Surrogate-model predictions for possibly hypothetical materials:

SrZnY2Si [Imm2] / ML-DFT-r2SCAN / imaginary part of the dielectric constant due to interband transitions at 1.25 eV: 21